compound; space group; case; functional; remark; result
monolayer BiOBr on Ti(0001); -; -; ML-r2SCAN+rVV10; -; unrelaxed work of separation 2.52 J/m²
Be4Ge2O7(NH2)(OH); No. 8; (10-1) surface; ML-r2SCAN+rVV10; -; surface energy 1.19 J/m2
junction between Al0.625Ga0.375As0.0625Sb0.9375 and In0.875Al0.125As0.9375Sb0.0625 grown on InSb(001); -; -; ML-HSE06 + spin-orbit coupling; this method failed a lab check; electron barrier from the first layer into the second -1.06 eV
junction between Si0.09375Ge0.90625 and Si grown on Si0.53125Ge0.46875(001); -; -; ML-HSE06 + spin-orbit coupling; this method failed a lab check; electron barrier from the first layer into the second -0.64 eV
LiBr(100) (Fm-3m)/CaSO4(001) (Cmcm) stack; -; -; ML-r2SCAN+rVV10 with HSE06 band edges; -; valence offset (film less substrate) 1.79 eV
Sr2ZnBiP; No. 11; Al replacing Zn, in the growth that favours it most; ML-r2SCAN+rVV10 with HSE06 band edges; further charges may be stable; formation energy with Fermi level in mid gap 0.98 eV
FeNiCo metallic glass (atomic ratio Fe:Ni:Co = 70:19:11); -; -; ML-DFT (r2SCAN); "a learned potential made the glass; the modulus is about 15% above a fully relaxed glass's"; Young's modulus 149 GPa
Na3LiCa2Si6B9H; No. 2; -; ML-r2SCAN+rVV10; -; predicted band gap 1.05 eV